Approximate values: calculated results with some random noise added.

If you need the Schottky barrier height for holes for an AgRu gate electrode on ZrO2 (remark: a learned potential made the glass; doubtful), approximate r2SCAN with HSE06 band edges gives 3.80 eV.
We consider P incorporated on the Si sublattice neighboring C incorporated on the N sublattice in beta-trisilicon tetranitride, for which the approximate HSE06 binding energy of the complex (positive = bound) for neutral defects is about 4.25 eV.
The energy barrier for migration along [0 0 1] that approximate r²SCAN assigns to La migration by the interstitial mechanism in GeO2 (P3121, α-quartz, charge +3) is 0.43 eV.
For C in place of Ge or Si at the interface of Si0.5Ge0.5 on Si(001) (1.69×10¹⁴ per cm²) (remark: the alloy is an ordered stand-in), approximate HSE06 gives the change in the band offsets of Si0.5Ge0.5 relative to Si as about 0.02 eV.
The approximate HSE06 prediction for the change in the band discontinuities ΔE_v and ΔE_c (Al0.5Ga0.5As minus GaAs) of B substituting for Al or Ga at the Al0.5Ga0.5As/GaAs(001) interface (1.56×10¹⁴ cm⁻²) is about 0.00 eV.
For a system consisting of diffusion of the Re_Al-V_Al complex in Al (aluminium) (remark: The lowest form has the vacancy as far from the guest as the definition allows, so they may repel, and be kept together only by the definition), the approximate r²SCAN vacancy formation energy is about 1.1 eV.
For the trap level E_t − E_v (-2/0) for In on Hf's site next to La on Hf's site in monoclinic HfO2 (P21/c) (remark: the host may rearrange around In_Hf–La_Hf(0)), the approximate HSE06 value is 1.0 eV.
For reference, the approximate HSE06 interfacial interstitial energy relative to the main interface site for the GaP/Si(001) interface containing Cl interstitials (1.69×10¹⁴ cm⁻²) is about 0.02 eV.
As for 1L-MoO3/1L-Bi2Te3 (remark: unreliable, as it has next to no gap; this method failed a lab check: barrier for holes), the E_v(Bi2Te3) - E_v(MoO3) with approximate r2SCAN+rVV10 with HSE06 band edges comes out at about 2.25 eV.
Result for Mg_i diffusion in zircon-type hafnium(IV) silicate (No. 141, q = +2), approximate r²SCAN level, energy barrier for migration along [0 0 1]: about 0.1 eV.
According to approximate r2SCAN+rVV10 with HSE06 band edges, the E_c(ThOTe) - E_c(ZnP2) for a ThOTe(001) (P4/nmm)/ZnP2(001) (P43212) heterostructure equals -1.7 eV.
